{"formula": "ScSb3S6", "sg": "Pmn21", "xc": "ML-r2SCAN", "formation energy from the elements [eV per atom]": -0.75}
{"formula": "Zr6Si", "sg": "I4/mmm", "xc": "ML-r2SCAN", "formation energy from the elements [eV per atom]": -0.22}